These calculated values have been blurred a little, so none is exact

approximate r2SCAN gives migration of interstitial Cr in Cu2O in Pn-3m (cuprite, charge +1, unpaired electrons: 5) (remark: The search reached its limit of time before it had tried every likely hop, so a lower path is likelier than usual; In HSE06, in the smaller cell, the end of a hop relaxed to below the form that HSE06's barrier counts from, so that barrier may be too low by about 0.2 eV) a rate-limiting migration barrier (in all three dimensions) of 1.35 eV.
approximate HSE06 predicts that a nearest-neighbor pair of a Mg_Si substitution and a Ge_Si substitution in β-Si3N4 (remark: Ge_Si–Mg_Si(-2) is lower with its parts further apart; Ge_Si–Mg_Si(-4) has rearranged away from the named sites; some electrons of Ge_Si–Mg_Si(-4) may be the host's own; Ge_Si–Mg_Si(-4) may not be converged) has a -2/-4 level, VBM-referenced of 5.74 eV.
approximate HSE06 gives a nearest-neighbor pair of Zn substituting for Ga and a Hf_In substitution in crystalline InGaZnO4, with Ga and Zn ordered in rows a E_B (neutral) of 2.58 eV.
approximate HSE06 predicts that Sb on Si's site next to a vacancy of Ge in zinc-blende SiGe (an ordered alloy) (remark: Sb_Si–v_Ge(0) can rearrange into a lower defect; Sb_Si–v_Ge can rearrange into a lower defect; v_Ge(-1) can rearrange into a lower defect) has a binding energy (positive if they attract) (Sb_Si(+1) + v_Ge(-1) → Sb_Si–v_Ge(0)) of 1.06 eV.
approximate HSE06 predicts that the Y_Ti-V_O pair in anatase TiO2 (remark: Y_Ti–v_O(+1) is lower with its parts further apart) has a binding energy in the neutral charge state of 2.41 eV.
approximate HSE06 gives a complex of a Ga atom occupying a Si site and Ge substituting for Si in alpha-quartz SiO2 in P3221 a fixed-charge binding energy for Ga_Si(+1) + Ge_Si(0) → Ga_Si–Ge_Si(+1) of 0.22 eV.
approximate HSE06 predicts that the nearest-neighbour pair of a single Cl atom replacing Se and Al occupying one Zn site in zinc-blende ZnSe in F-43m (remark: the host may rearrange around Al_Zn–Cl_Se(0)) has a binding energy (positive if they attract) (Al_Zn(+1) + Cl_Se(+1) + 2 e⁻ → Al_Zn–Cl_Se(0)) of 0.3 eV.
approximate r2SCAN gives C migration by the interstitial mechanism in HfSiO4 in I41/amd (zircon-type, charge -2) a rate-limiting migration barrier (along [1 0 0]) of 1.11 eV.